{"formula": "AgNb0.5Sb0.5O3/Ba0.5Sr0.5TiO3 on LaScO3(001)", "xc": "an ML model of a dielectric-dependent hybrid with spin–orbit coupling", "remark": "this method failed a lab check", "conduction-band edge of the second layer above that of the first layer [eV]": 0.00}